ML-DFT (r2SCAN) predicts that the (010) surface of niobium aluminum carbide (Nb3AlC) (No. 63) has a vacuum work function of 4.33 eV.
ML-DFT (r2SCAN) gives the (10-12) surface of Zr5NiSb6Pd5Ru (No. 164) a vacuum work function of 4.17 eV.